These calculated values have been blurred a little, so none is exact.

The approximate r2SCAN meta-GGA data give the energy at the top of the highest solute-atom jump for the Ti–vacancy pair moving on the Mg sublattice in MgO (neutral) as 3.39 eV.
Based on approximate HSE06 hybrid DFT, the binding energy E_b (neutral pair from neutral constituents, energy cost of separating the pair) for the (Ca(Al)–V(Al)) defect complex in sapphire (Al₂O₃) (remark: Ca_Al–v_Al(0) can rearrange into a lower defect; Ca_Al–v_Al can rearrange into a lower defect; v_Al can rearrange into a lower defect) is estimated at about 1.53 eV.
If approximate r2SCAN meta-GGA is used for a Σ3 twist (110) grain boundary in Cu with its tight atom taken out, the resulting GB segregation energy E_seg per defect is -0.89 eV.
When a Zr(0001) contact to 1L MoTe₂ (remark: this method failed a lab check: a barrier's change between two contacts, against spectra) is treated with approximate r²SCAN+rVV10 with HSE06 band edges, the n-type SBH is about 0.51 eV.
Entry for the (La(Zr)–Hᵢ) defect complex in m-ZrO₂: approximate HSE06 hybrid DFT binding energy E_b (Fermi energy at mid-gap, energy cost of separating the pair) = about 0.25 eV.
Based on approximate r²SCAN (VASP, on a learned potential's structure, cutoff ev: 450, grain ang: 10.5, mesh ang: 32, relaxed ang: 7.5, semicore: True), the GB segregation energy E_seg per defect for the S-doped Mo Σ5(210) GB (tight-site substitution) is estimated at about -2.54 eV.
Approximate HSE06 hybrid DFT predicts the metastable trap depth E_c − E_t (−/2−) for Sr on Hf's site next to Ti on Hf's site in monoclinic HfO2 (P21/c) to be 4.75 eV.
At the approximate r2SCAN meta-GGA level, the GB segregation energy E_seg per defect for the Ru (101̄1) GB with V_Ru (loose site) is about 0.11 eV.
Entry for diffusion of interstitial K in GaAs (+1 charge state): approximate r2SCAN meta-GGA migration barrier for 3D diffusion = 0.8 eV.
Result for the Sb-on-As substitutional defect at the interface of In₀.₂₅Ga₀.₇₅As on (001)-oriented GaAs (1.56·10¹⁴ at./cm²), approximate r2SCAN meta-GGA level, partitioning energy (bulk In₀.₂₅Ga₀.₇₅As minus bulk GaAs): about 0.05 eV.
Turning to Cd substituting for Al or Ga at the AlN/GaN(0001) interface (2.85·10¹⁴ at./cm²), the approximate r2SCAN meta-GGA substitutional impurity energy on the gallium site in the bulk region of GaN, referenced to the principal interface site amounts to about 0.05 eV.
